These calculated values have been blurred a little, so none is exact

{"formula": "silicon", "case": "vacant silicon site beside a Sb_Si substitution", "xc": "approximate HSE06", "remark": "at or just beyond a band edge in HSE06", "CBM-referenced depth of ε(+2/+1) [eV]": 1.1}